Values estimated by a neural network for real and hypothetical materials (not calculations):

With ML-r²SCAN, we obtain for orthorhombic KTa5O13 [Pbcm] a static relative permittivity of 34.0.
Calculations on orthorhombic ZrO(SO4) [Pnma] with ML-r2SCANh yield a static relative permittivity of 10.7.
With ML-r2SCAN and r2SCAN+rVV10, we obtain for monoclinic AsSeS [P21] a static relative permittivity of 8.3.
Calculations on monoclinic Hg3Ga2S2Br4 [C2/m] with ML-HSEsol yield a static relative permittivity of 9.8.
With ML-r2SCAN and r2SCAN+rVV10, we obtain for tetragonal ordered GeSe0.75S0.25 [I-4m2] a static relative permittivity of 28.2.
Calculations on cubic ZrW2O8 [P213] with ML-r²SCAN yield a static relative permittivity of 11.0.
Calculations on tetragonal ZnPb2IF5 [P4/nmm] with ML-r²SCAN yield a static relative permittivity of 30.7.
Calculations on Ca2YMoO6 [P21/c] with ML-r2SCAN+U and HSE06 yield a static relative permittivity of 30.7.